Approximate values from a learned model for known or invented materials:

With ML-r2SCAN+rVV10, we obtain for V(110) bonded to β-gallia-structured Ga2O3(010) (remark: this method failed a lab check) a work of separation of 3.8 J/m².
With ML-PBEsol, we obtain for BaSc2NiGe (P4/nmm, tetragonal) a bulk modulus of 46 GPa.
Calculations on a-Ti0.46Zr0.43Si0.11Ox with ML-r2SCAN+rVV10 (remark: a learned potential made the glass) yield a density of 4.5 g/cm³.
With ML-HSE06, we obtain for In4Ti3Br12 (Cm, monoclinic) a predicted band gap of 1.8 eV.